Rough figures, taken from calculations and perturbed at random

compound & space group & case & functional & remark & result \\
\hline
orthorhombic YF3 & - & Au hopping between interstitial positions, +3 charge state & approximate r2SCAN & - & ΔE_m for 3D migration 1.68 eV \\
β-Ga2O3 & - & P hopping between interstitial positions, +5 charge state & approximate r2SCAN & In r2SCAN a form with the displaced host atom further from the guest, or the host further rearranged, lies up to 0.2 eV below the lowest compact form & barrier to migration in the [0 1 0] direction 1.96 eV \\
AlAs & F-43m & Cr migration by the interstitial mechanism, zinc-blende, charge +1, unpaired electrons: 5 & approximate r2SCAN & - & ΔE_m for 3D migration 0.7 eV \\
ZnS & F-43m & Al migration by the interstitial mechanism, zinc-blende, charge +1 & approximate HSE06 & - & ΔE_m for 3D migration 0.55 eV \\
Si2N2O & Cmc21 & Ga migration by the interstitial mechanism, orthorhombic, charge +1 & approximate r2SCAN & - & barrier to migration in the [0 0 1] direction 0.28 eV \\
rhombohedral LiTaO3 & - & S hopping between interstitial positions, -2 charge state & approximate r2SCAN & In r2SCAN a form with the displaced host atom further from the guest, or the host further rearranged, lies up to 0.3 eV below the lowest compact form; The lowest form's or the saddle's largest moves, in the smaller cell and then in HSE06, add up to over 0.8 Å, so HSE06's value is less sure & barrier to migration in the [1 -1 -1] direction 0.9 eV \\
rutile GeO2 & - & Ta hopping between interstitial positions, +5 charge state & approximate r2SCAN & r2SCAN's barrier changed by -0.85 eV from the smaller supercell to the larger, so it may not be converged in the cell's size; In r2SCAN a form with the displaced host atom further from the guest, or the host further rearranged, lies up to 0.8 eV below the lowest compact form & ΔE_m for 3D migration 1.91 eV \\
Ge & Fd-3m & Te migration by the vacancy mechanism, diamond-cubic, on Ge's site, paired with a vacancy of Ge, charge -2 & approximate r2SCAN & - & ΔE_m for 3D migration 1.42 eV \\
zinc-blende ZnSe & - & B hopping between interstitial positions, +3 charge state & approximate r2SCAN & - & ΔE_m for 3D migration 0.95 eV \\